Surrogate-model predictions

alpha-Al2O3 [R-3c], Zn_Al substitution paired with an O interstitial
functional: surrogate HSE06
remark: shallow levels aren't counted
ε(+1/0) above the valence band maximum: 0.84 eV